Approximate values from a learned model for materials that may not exist (not simulated directly)

ML-HSEsol gives As₂₆Mg₂₇Pd [F4̄3m] a formation energy of -0.56 eV per atom.
ML-r2SCAN+U gives Fe₂O₁₀P₂Ru [Fddd] an effective mass (holes) of 4.2 m₀.
ML-r2SCAN+rVV10 gives a tetragonal Ag₂BaGeS₄(100)/orthorhombic Rb₂PtS₂(001) junction (remark: this method failed a lab check) a work of separation W_sep of 0.31 J m⁻².
ML-HSE06 hybrid DFT predicts that AgGaSe₄Si [I4̄] has an ε_inf of 6.39.
ML-r2SCAN+rVV10 gives bilayer FeBr2 (remark: this method failed a lab check) an ideal work of separation of 0.214 J m⁻².
ML-r2SCAN meta-GGA gives the Pb_Th + Th_Pb antisite pair in Pb₃Th [Pm3̄m] (charge: 0) an energy cost of swapping two nearby atoms of 1.85 eV.
ML-r2SCAN+rVV10 gives Co5Ir [P-62m] a formation energy of 0.02 eV per atom.
ML-r2SCAN+rVV10 gives amorphous Si₅₄C₁₆H₂₁N₉ (mass density 2.044 g cm⁻³) (remark: a learned potential made the glass) a ΔEf of 0.03 eV per atom.
ML-r2SCAN+rVV10 with HSE06 band edges gives Pb(111) on ZnF2(100) (rutile structure) an electron Schottky barrier of 0.29 eV.
ML-r2SCAN+rVV10 predicts that Ge₂I₂OS₇Sb₂Tl₄ [P1] has an estimated bandgap energy of 1.96 eV.
ML-r2SCAN meta-GGA gives the (131) surface of NiRh6Al5 [Cmmm] a workfunction of 4.79 eV.
ML-HSE06 hybrid DFT gives the (101) surface of BaZn2S2 [I41/amd] (from the bulk band edges) an IP of 4.21 eV.
ML-r2SCAN+rVV10 predicts that amorphous Sb₄₆P₁₄Te₂₈S₁₂ (remark: a learned potential made the glass) has a Young modulus of 24.9 GPa.
ML-r2SCAN meta-GGA gives the a-SiO₂/a-HfO₂ interface with PmO_x interlayer (remark: a learned potential made the glass; this method failed a lab check; the HfO2 is largely crystalline) a ΔVt of -0.546 V.
ML-r2SCAN+D3 gives amorphous Ga39As32S29 (remark: a learned potential made the glass) an estimated gap without tail states of 1.88 eV.
ML-r2SCAN meta-GGA predicts that Ge₂Hf₃Rh₃Si [P6̄2m] has a modulus of rigidity of 90 GPa.